Estimates for ideal, clean interfaces

| Crystal | Functional | Remark | W_sep [J m⁻²] |
|---|---|---|---|
| hexagonal La (0001) deposited on monoclinic MgWO4 (010) | ML-estimated r²SCAN+rVV10 | this method failed a lab check: work of separation | 1.2 |
| hexagonal LaZn5 (10-10) deposited on bct In (001) | ML-estimated r²SCAN+rVV10 | - | 1.8 |